crystal, space group, theory, static dielectric constant ε_0
I6O18Rb2Ti, R-3, ML-DFT (r2SCAN), 17.2
BMgTe, Pm, ML-DFT (r2SCAN), 10.5
La2CoPtS6, P3m1, ML-r2SCAN+U and HSE06, 20.0
HfO7P2, Pnnm, ML-DFT (r2SCAN), 7.3
ordered MgTe0.2Se0.8, I-4, ML-DFT (r2SCAN), 6.8
LaNiO3, P2_1/m, "ML-r2SCAN+U, with HSE06's ε∞", 21.8
B2Na2O10SeY2, P2_1/c, ML-DFT (r2SCAN), 9.7
Li4Zn3(PO4)3Cl, P-43n, ML-DFT (r2SCAN), 5.15